Predictions of a model fitted to DFT for possibly hypothetical materials:

The Ag_Cd defect in Cd₄OSe₃ (space group R3m, No. 160) (in the growth that favours it most) was studied in ML-r2SCAN+rVV10 with HSE06 band edges (remark: further charges may be stable), where its midgap formation energy equals 1.22 eV.
Within ML-r2SCAN+rVV10 with HSE06 band edges, the Hᵢ defect in Pd₃P₂S₈ (space group P3̄m1, No. 164) (in the growth that favours it most) (remark: further charges may be stable) is found to have a midgap formation energy of 1.15 eV.